Neural-network predictions for possibly hypothetical materials (not first-principles results):

ML-r2SCAN+rVV10 run on ordered Cs0.5Rb0.5Sn3Te8Pb3 in P-3, no. 147 finished: estimated electronic band gap = 0.78 eV
ML-DFT (r2SCAN) run on NaTa2B6 in P6/mmm finished: estimated electronic band gap = 0.00 eV